All results below come from a machine-learned surrogate that estimates what the named method would give; none is a calculation or measurement. Some random noise has been added.

Evaluating the interstitial-to-cluster binding energy for the defect in diamond-cubic Ge (No. 227) made by adding the Ag interstitial to a single Sn2V defect (remark: all defects neutral) with ML-estimated HSE gives about 3.0 eV.
For the B-Li pair (B_Ge–Li_i) in zincblende Si0.5Ge0.5 (chemically ordered alloy), the complex binding energy (neutral pair from neutral constituents, energy cost of separating the pair) at the ML-estimated HSE level of theory is 1.58 eV.
With exchange and correlation described by ML-estimated HSE, the trap binding energy (last interstitial only, all species neutral, positive if trapped) for the vacancy-centred In2V cluster in α-Ge after capturing interstitial Cr is 1.7 eV.
This section concerns diamond cubic Si (Fd-3m) containing one Co atom in an interstitial position attached to a dopant-vacancy complex of composition Zn3V (remark: all defects neutral), whose interstitial-to-cluster binding energy in ML-estimated HSE is 2.13 eV.
Modelling an interstitial vanadium atom added to a monovacancy with four Al substituted in its first shell in Si (silicon) with ML-estimated HSE, one finds that the neutral-interstitial binding energy is about 1.9 eV.
The ML-estimated HSE number for the pair binding energy (positive if bound) for neutral pair from neutral constituents of a substitutional Mo atom adjacent to a substitutional Zr atom (MoGe–ZrGe) in diamond-cubic germanium is 1.4 eV.
ML-estimated HSE puts the Eb (> 0 is attractive) for neutral defects for Br on Ge's site next to Sb on Ge's site in diamond-cubic Ge (Fd-3m) at 1.3 eV.
